Properties predicted by machine learning (not first-principles results).

When Ba migration by the vacancy mechanism in Ba3Al2O6 [P31m] (charge: 2, path: the easiest) is calculated with ML-HSE06 on a learned potential's paths, the migration energy barrier is 1.19 eV.

When Te-Se-Si glass (19 at.% Se and 5 at.% Si, balance Te) is calculated with ML-r2SCAN+rVV10 (remark: a learned potential made the glass), the Young's modulus is 17.8 GPa.

We ran ML-r2SCANh on Ni17O16 [#160] and found that its predicted bandgap is 1.43 eV.

When the Ca0.5Pb0.5TiO3–SrZr0.75Ti0.25O3 heterointerface, coherently strained to (001)-oriented LSAT is calculated with an ML model of a dielectric-dependent hybrid+SOC (remark: this method failed a lab check), the VBM of Ca0.5Pb0.5TiO3 relative to SrZr0.75Ti0.25O3 is 1.72 eV.

We ran ML-r2SCAN, quasi-harmonic to first order on MgCe4Ga5 [#71] and found that its r²SCAN orientation-averaged coefficient of linear thermal expansion at 300 K is 13.9 ppm/°C.

We ran ML-r2SCAN with hybrid band edges on the amorphous Y0.7Hf0.3S1.2N0.3/GaN interface (remark: a learned potential made the glass; this method failed a lab check) and found that its CBM of Y0.7Hf0.3S1.2N0.3 relative to GaN is 0.85 eV.

When ScRh on top of GaN(000-1) is calculated with ML-r2SCAN with HSE06 band edges (remark: this method failed a lab check), the electron Schottky barrier is 0.79 eV.

We ran ML-DFT (r2SCAN) on YSc(PO4)2 [#1] and found that its effective hole mass is 5.2 m_0.

We ran ML-r2SCAN+rVV10 on the V2GaSe2 homobilayer (remark: this method failed a lab check) and found that its interlayer separation energy is 0.373 J m-2.

We ran ML-r2SCAN+rVV10 on Tl(0001) on MgB2(10−11) (aluminium diboride structure) (remark: this method failed a lab check) and found that its work of separation (WoS) is 1.22 J m-2.

We ran ML-DFT (r2SCAN) on Cu2In [#129] and found that its formation energy per atom is 0.02 eV per atom.

When BaLa2Se4 [#122] (absolute temperature 300 K) is calculated with ML-r2SCAN+rVV10, the isotopically pure lattice thermal conductivity is 1.58 W/(m·K).